Compound; Symmetry; Functional; Remark; Result
amorphous As32Ga13Te55; -; ML-r2SCAN+D3; a learned potential made the glass; estimated gap without tail states 1.03 eV
S53Se39Si8 glass; -; ML-r2SCAN+D3; a learned potential made the glass; formation energy -0.06 eV/atom
C6H18Cl3InO3Te3; P-1; ML-HSE; -; estimated band gap 3.59 eV
Si/GaAs0.875Sb0.125 interface on a (110) Ge0.9Sn0.1 substrate; -; ML-HSE06+SOC; this method failed a lab check; electron barrier from the first layer into the second 0.31 eV